Estimated by a model fitted to DFT

| formula | functional | remark | work of separation [J m⁻²] |
|---|---|---|---|
| Pm-3m Ti3AlN(100) on I4/mmm Ca4As2O(001) | ML-predicted r2SCAN+rVV10 | this method failed a lab check: work of separation | 1.1 |
| Ag(111) (Fm-3m)/Mg3Sb2(0001) (P-3m1) stack | ML-predicted r2SCAN+rVV10 | this method failed a lab check: work of separation | 1.23 |
| Rb2SnCl6(110) (Fm-3m)/ZnAl2S4(110) (Fd-3m) stack | ML-predicted r2SCAN+rVV10 | - | 0.3 |
| LaNi2(111) (Fd-3m)/LiGa(100) (Fd-3m) stack | ML-predicted r2SCAN+rVV10 | - | 2.25 |
| Ba2Nb5O9(001) (P4/mmm)/NbN(100) (Fm-3m) stack | ML-predicted r2SCAN+rVV10 | - | 1.35 |
| Pd(111) (Fm-3m)/HfSi2(010) (Cmcm) stack | ML-predicted r2SCAN+rVV10 | - | 4.66 |
| Ca4P2O(001) (I4/mmm)/Sr3SiO(010) (Pnma) stack | ML-predicted r2SCAN+rVV10 | - | 0.9 |
| MoN(10-10) (P63mc)/PbZrO3(001) (Pbam) stack | ML-predicted r2SCAN+rVV10 | this method failed a lab check: work of separation | 1.99 |
| Fm-3m PtIn2(110) on Pm-3m RbCaF3(110) | ML-predicted r2SCAN+rVV10 | this method failed a lab check: work of separation | 0.65 |
| CoGa3(111) (P42/mnm)/Ni(111) (Fm-3m) stack | ML-predicted r2SCAN+rVV10 | - | 3.33 |
| MnPt(001) (P4/mmm)/Si(100) (Fd-3m) stack | ML-predicted r2SCAN+rVV10 | this method failed a lab check: work of separation | 4.14 |
| AlTi4N3(0001) (P63/mmc)/Zr2Si(101) (I4/mcm) stack | ML-predicted r2SCAN+rVV10 | - | 3.6 |